Approximate values: calculated results with some random noise added.

Note that the approximate r2SCAN+rVV10 with HSE06 band edges p-SBH for a fcc Cu(100) contact to cubic ZnSe(100) (remark: this method failed a lab check: a barrier's change between two metals on one substrate) is 1.44 eV.
At the approximate HSE06 hybrid DFT level, the binding energy of the complex for Fermi level at the conduction band minimum (positive = bound) for the N_As-N_As complex in zincblende GaAs is -0.26 eV.
The predicted migration barrier in the (0 0 1) plane for migration of the Pd interstitial in 4H-SiC (P6₃mc, q = 0), using approximate r2SCAN meta-GGA, is 0.90 eV.
Going by approximate r2SCAN meta-GGA, the vacancy formation energy (E_vf) for Cr migration by the vacancy mechanism in W (Im-3m, bcc, on W's site, paired with a vacancy of W) (remark: The final single points moved r2SCAN's barrier by +0.25 eV, so it depends on the k-points, or on which electronic state a run finds) should be about 3.5 eV.
For the HfB₂/3C-SiC(001) interface (remark: this method failed its lab check), approximate r2SCAN with HSE06 band edges gives the n-SBH as 0.64 eV.
With approximate r2SCAN (VASP, relaxed), the change in electron Schottky barrier height for P_Si at the a-Ni₀.₅₀Si₀.₅₀/Si contact (plane 3, site 1, 4 Si neighbours, sample 3) is -0.9 eV.
Approximate r2SCAN+rVV10 with HSE06 band edges puts the p-SBH for a NaTl-type LiGa(100) contact to orthorhombic CaSc₂O₄(001) (remark: this method failed a lab check: a barrier's change between two metals on one substrate) at about 3.7 eV.
Applied to the tetragonal CdSnP₂(110)/rhombohedral KErTe₂(101̄1) heterointerface (remark: 4f levels left out), approximate r2SCAN+rVV10 with HSE06 band edges gives the ΔE_c (CdSnP₂ relative to KErTe₂) as about -1.2 eV.
Estimated ΔE_v (MoTe₂ relative to YI₃) for the hexagonal MoTe₂(0001)/rhombohedral YI₃(0001) heterointerface (approximate r2SCAN+rVV10 with HSE06 band edges): 1.6 eV.
Turning to PbI₂/ZrNBr bilayer (remark: this method failed a lab check: barrier for holes), the approximate r2SCAN+rVV10 with HSE06 band edges ΔE_v (ZrNBr relative to PbI₂) amounts to 0.57 eV.
Our approximate dielectric-dependent hybrid + spin-orbit coupling estimate of the ΔE_c (YAl₀.₇₅Sc₀.₂₅O₃ relative to LaAlO₃) for the interface of LaAlO₃ with YAl₀.₇₅Sc₀.₂₅O₃, coherently strained to (001)-oriented LaAlO₃ (remark: this method failed a lab check: barrier for electrons) is 1.74 eV.
Question: For the Au–vacancy pair moving on the Ta sublattice in WC-type TaN (P6̄m2), what is the highest transition-state energy among solute hops in approximate r2SCAN meta-GGA? Answer: 1.75 eV.
The approximate HSE06 hybrid DFT result for the binding energy of the complex for C_O (q = 0) + Gaᵢ (q = +3) → (C_O-Gaᵢ) (q = +3) (positive = bound) of the C_O-Gaᵢ complex in β-Ga₂O₃ (C2/m) is 0.85 eV.
At the approximate HSE06 hybrid DFT level, the binding energy of the complex for neutral pair from neutral constituents (positive = bound) for the Al_Si-Zn_Si complex in diamond cubic Si is 0.52 eV.
Method: approximate HSE06 + spin-orbit coupling; property: ΔE_c (In₀.₃₁₂₅Al₀.₆₈₇₅As₀.₆₈₇₅P₀.₃₁₂₅ relative to Al₀.₁₈₇₅Ga₀.₈₁₂₅As₀.₇₅P₀.₂₅); structure: Al0.1875Ga0.8125As0.75P0.25/In0.3125Al0.6875As0.6875P0.3125 on GaAs(001); value: about 0.1 eV.
